At the ML-r2SCAN+rVV10 with HSE06 band edges level, monoclinic As₂Se₃(010) with a B32 LiGa(110) overlayer, fit 2 (remark: this method failed a lab check) shows an electron injection barrier of 0.9 eV.